Calculated results with some random noise added

Q: What does approximate HSE06 give for Ta on the Hf sublattice adjacent to Si occupying one Hf site in ferroelectric orthorhombic HfO2 (remark: some electrons of Si_Hf–Ta_Hf(-7) may be the host's own; Si_Hf–Ta_Hf(-7) may not be converged; some electrons of Ta_Hf(-5) may be the host's own; Ta_Hf(-5) may not be converged)?
A: The binding energy with the Fermi level at the conduction band's bottom is -0.8 eV.